Approximate values: calculated results with some random noise added.

Note that the approximate HSE06 pairing energy (> 0 is attractive) for La_{Hf}^- + N_{O}^4+ ⇌ (La_{Hf}-N_{O})^3+ for a nearest-neighbor La_{Hf}–N_{O} pair in monoclinic HfO2 (remark: the host may rearrange around La_Hf–N_O(+3)) is about 1.66 eV.
If you need the pairing energy (> 0 is attractive) for La_{Ca}^+ + v_{Ca}^- ⇌ (La_{Ca}-v_{Ca})^0 for a nearest-neighbor La_{Ca}–v_{Ca} pair in CaF2 (Fm-3m), approximate HSE06 gives about 0.40 eV.
Note on In2Se3-tet on SiH: electron barrier from the bottom layer into the top layer with approximate r2SCAN+rVV10 with HSE06 band edges is -1.02 eV.
The value we adopt for the approximate HSE06 E_c − ε(2-/3-) of F on O's site next to a vacancy of N in Si2N2O (Cmc21) (remark: F_O–v_N can rearrange into a lower defect; at or just beyond a band edge in HSE06) is -0.02 eV.
In approximate r2SCAN, the upper bound for the barrier height of long-range 3-D migration associated with the Al–vacancy pair moving on the Ge sublattice in rutile GeO2 (P42/mnm, net charge -5) (remark: The guest and the vacancy have formal charges of one sign, so they may repel, and be kept together only by the definition) is 2.9 eV.
In the case of the Zr–vacancy pair moving on the Ga sublattice in zincblende GaSb (F-43m, doubly negative), the barrier to migration along, but not necessarily only along, [1 2 -1] from approximate r2SCAN is 1.37 eV.
The approximate HSE06 number for the dopant energy at the interface relative to that in bulk In0.5Al0.5As of the Be-on-Al or Be-on-In substitutional defect at the interface of In0.5Al0.5As on (001) InP (1.43×10¹⁴ per cm²) is -0.01 eV.
Method: approximate r2SCAN; property: metastable ε(+/0) − E_v; structure: Te on P's site next to interstitial H in zinc-blende GaP (F-43m); value: about -0.5 eV.
For the dopant energy at the interface relative to that in bulk In0.5Ga0.5P of the Sb-on-As or Sb-on-P substitutional defect at the interface of In0.5Ga0.5P on (001) GaAs (1.56×10¹⁴ per cm²), approximate r2SCAN yields -0.18 eV.
Checked the approximate r2SCAN lowest total energy found for defects 4.68 Å apart minus that of the nearest pair in the -2 charge state for a nearest-neighbor Al_{Si}–Y_{Zr} pair in zircon (ZrSiO4) and got -0.37 eV.
The electron barrier height shift obtained with approximate HSE06+SOC for S substituting for Si in plane 2 (site 2, 4 Si neighbors) at the a-Pt0.50Si0.50/Si interface, sample 4 is about -0.73 eV.
Result for Pd migration by the vacancy mechanism in Al (Fm-3m, fcc, on Al's site, paired with a vacancy of Al), approximate r2SCAN level, Q_d: about 1.35 eV.
Evaluating the electron barrier from the substrate into the film for a tetragonal Ca4As2O(001)/cubic Mg3NF3(100) heterostructure with approximate r2SCAN+rVV10 with HSE06 band edges gives -1.34 eV.
The electron barrier from the bottom layer into the top layer for an InOCl/SnS2 heterobilayer, according to approximate r2SCAN+rVV10 with HSE06 band edges, is 0.88 eV.
The approximate r2SCAN value of the metastable ε(-/2-) − E_v for a nearest-neighbor v_{Zn}–v_{Zn} pair in zincblende ZnS (remark: v_Zn–v_Zn can rearrange into a lower defect) is 0.80 eV.
Evaluating the acceptor ionization energy (0/-) for Ca on Al's site in wurtzite AlN (P63mc) with approximate r2SCAN gives 0.55 eV.
If you need the segregation energy from bulk Si for indium occupying Ge or Si lattice sites at the interface of Si0.5Ge0.5 on (001)-oriented silicon (0.84×10¹⁴ per cm²) (remark: the alloy is an ordered stand-in), approximate r2SCAN gives -0.2 eV.
Result for a nearest-neighbor S_{O}–Sn_{Zn} pair in B4 ZnO, approximate HSE06 level, pairing energy (> 0 is attractive) for neutral defects: about -0.35 eV.
